Sn(Zr) in Cu2ZrSn2S5 in C2/m, #12 (at the allowed chemical potentials that minimize its formation energy) was studied in ML-r²SCAN+rVV10 with HSE06 band edges (remark: further charges may be stable), where its formation energy with Fermi level in mid gap equals 0.31 eV.

ZnIn3Cu2Sn3Au19 in Cmm2 was studied in ML-r2SCAN, where its shear modulus equals 21.2 GPa.

Within ML-r2SCAN, Dy2Cu4Ga3Al in P-4m2, #115 is found to have an energy of formation of -0.48 eV/atom.

Within ML-r2SCAN, the (031) surface of Y3Au4Sn4 in Immm is found to have a surface energy of 0.89 J/m2.

Within ML-r²SCAN with hybrid band edges, the 4H-SiC/a-Si0.8B0.2O1.9 interface (remark: a learned potential made the glass; this method failed a lab check) is found to have an electron barrier of 3.29 eV.

Within ML-HSE06, Ca2TiMn6Sb4O19 in P21, #4 is found to have a predicted band gap of 2.54 eV.

Sc4YN5 in I4/mmm, #139 was studied in ML-r2SCAN, where its predicted band gap equals 0.22 eV.

N(O) in AlWO4 in C2/m, #12 was studied in ML-r²SCAN with HSE06 band edges (remark: further charges may be stable), where its transition level above valence band (+1/0) equals 0.96 eV.

Within ML-r²SCAN+rVV10, InSiTe (2L) (remark: this method failed a lab check) is found to have a work of separation of 0.258 J/m².

The (011) surface of InTeS in P21/c (from the bulk band edges) was studied in ML-HSE06, where its ionization energy equals 5.37 eV.

BaMn3S4 in Pnma, #62 was studied in ML-r²SCAN+rVV10, where its shear modulus equals 21.1 GPa.

the ZnS0.25Se0.25Te0.5/Hg0.3125Mg0.6875S0.875Te0.125 heterojunction grown on InP(001) was studied in ML-HSE06 + SOC (remark: this method failed a lab check), where its electron barrier from the first layer into the second equals -0.70 eV.

Sc2Al15ZnP19 in Pnn2 (at 300 K) was studied in ML-r²SCAN+rVV10, where its isotopically pure lattice thermal conductivity equals 16.7 W/(m K).

The (10-10) surface of MgAu2Ga2 in P63/mmc, #194 was studied in ML-r2SCAN, where its adsorption energy of CH3 by r2SCAN equals 0.44 eV.

BaCrAsO6 in P312, #149 was studied in ML-r2SCAN, where its bulk modulus equals 110 GPa.

Within ML-r2SCAN, a-ZrO2 covered by Ir3Zn (remark: a learned potential made the glass; this method failed a lab check) is found to have an effective work function of 4.53 eV.